## a-Se<sub>57</sub>S<sub>25</sub>Ge<sub>18</sub>
ML-r2SCAN+rVV10 results
remark: a learned potential made the glass
Young's modulus: 11.8 GPa

## C-type holmium oxide (100)/trigonal silica (01-11)
ML-r2SCAN+rVV10 results
remark: this method failed a lab check
work of separation: 2.15 J/m²

## Mg4Te8Pd3Pt [F-43m]
ML-r2SCAN, quasi-harmonic to first order results
mean linear thermal expansion at 300 K by r2SCAN: 7.0 10⁻⁶/K

## orthorhombic Ca<sub>5</sub>NiGe<sub>2</sub> [Pbam, #55]
ML-DFT-r2SCAN results
shear modulus: 23.3 GPa

## tetragonal Mg<sub>4</sub>CaO<sub>5</sub> [I4/m, #87], interchange of one Ca atom and one Mg atom, charge: 0
ML-DFT-r2SCAN results
energy to exchange two nearby atoms: 0.27 eV

## a-Te<sub>40</sub>Sn<sub>25</sub>Sb<sub>19</sub>Al<sub>16</sub>
ML-r2SCAN+rVV10 results
remark: a learned potential made the glass
formation energy: -0.15 eV/atom

## GaAs<sub>1−x</sub>Sb<sub>x</sub> (x = 0.3125)/indium phosphide heterojunction, coherently strained to (001)-oriented GaAs
ML-HSE06+SOC results
remark: this method failed a lab check
hole barrier from the first layer into the second: 0.76 eV

## cubic MgIn<sub>6</sub>P<sub>4</sub>Te<sub>4</sub> [F-43m, #216]
ML-r2SCANh results
predicted band gap: 1.44 eV